This document contains no calculations or measurements, only machine-learned estimates of what each named method would give. Some random noise has been added.

With the ML-estimated r2SCAN functional, the segregation energy (energy change on moving the dopant from inside the semiconductor to its most stable interface site) for a single Co interstitial at the Si(110) face beneath a layer of PdSi (remark: an idealized interface) works out to -1.75 eV.
In this work, the segregation energy (minimum dopant energy over interface sites minus its energy within the semiconductor) for Mo3Si (A15) on Ge(001) with one Li atom in an interstitial position at the interface (remark: an idealized interface) at the ML-estimated r2SCAN level is about -0.4 eV.
Next is a substitutional C atom at the interface of Cr on Ge(001) (remark: an idealized interface), where ML-estimated r2SCAN puts the minimum segregation energy (interface minus semiconductor interior, at the most favourable site) at about -1.52 eV.
For the Bi/Ge(001) interface with Zn at a site normally held by Ge (remark: an idealized interface), we find the ML-estimated r2SCAN best-site segregation energy (interface minus semiconductor interior) to be about -0.20 eV.
Note that the ML-estimated r2SCAN energy of segregation (dopant at the optimal interface site minus dopant in the semiconductor) for N occupying one Si site at the buried interface of Y5Ge3 (Mn5Si3 type)-covered Si(001) (remark: an idealized interface) is about -2.4 eV.
ML-estimated r2SCAN puts the best-site segregation energy for a single Co interstitial at the boundary between SiGe(001) and a film of CoSi (FeSi type) (remark: an idealized interface) at -2.7 eV.
[ML-estimated r2SCAN] The dopant segregation energy (positive if the dopant prefers the semiconductor interior to every interface site) for an interstitial F atom placed at the RhSi-on-Si(001) interface (remark: an idealized interface) is -1.33 eV.
The ML-estimated r2SCAN interfacial segregation energy (energy at the preferred interface site, taking the semiconductor interior as zero) for interstitial Zr at the plane of contact between Nb4N5 and Si(001) (remark: an idealized interface) is -3.3 eV.
The bulk-to-interface transfer energy (dopant energy at the best interface site minus that in the semiconductor) that ML-estimated r2SCAN assigns to the Be_Si substitutional defect at the plane of contact between Ag and Si(110) (remark: an idealized interface) is about -0.60 eV.
Turning to the N_Si substitutional defect placed at the TaNi2Ga-on-Si(110) interface (remark: an idealized interface), the ML-estimated r2SCAN segregation energy (final minus initial energy as the dopant leaves the semiconductor interior for the best interface site) amounts to about -2.42 eV.
The predicted segregation energy (negative when the best interface site is more stable than a site inside the semiconductor) for B substituting for Si in the interfacial region of Tm/SiGe(001) (remark: an idealized interface), using ML-estimated r2SCAN, is -0.8 eV.
The ML-estimated r2SCAN prediction for the solute segregation energy (energy with the dopant at its preferred interface site less that with it in the semiconductor) of one C atom in an interstitial position at the Nb (bcc)/Ge(001) interface (remark: an idealized interface) is -3.18 eV.
We report the ML-estimated r2SCAN segregation energy per atom (most stable interface position minus a position inside the semiconductor) for one Fe atom in an interstitial position at the junction of Al and Si(111) (remark: an idealized interface) as -2.2 eV.
Using ML-estimated r2SCAN, we find that the energy of segregation (dopant at the optimal interface site minus dopant in the semiconductor) for the Al interstitial located at the Si(001)/PtGe boundary (remark: an idealized interface) is -2.97 eV.
We report the ML-estimated r2SCAN interface segregation energy for N on a host lattice site at the interface of Ge(111) with an overlayer of Be (remark: an idealized interface) as -1.5 eV.
The ML-estimated r2SCAN segregation energy (minimum dopant energy over interface sites minus its energy within the semiconductor) for Al on a host lattice site at the interface between Sc5Si3 and Si(111) (remark: an idealized interface) is -0.88 eV.
Property: minimum segregation energy (interface minus semiconductor interior, at the most favourable site); system: substitutional S on the Ge site where LaZn5 (relaxed from COD 2233312) meets Ge(001) (remark: an idealized interface); ML-estimated r2SCAN value: -3.33 eV.
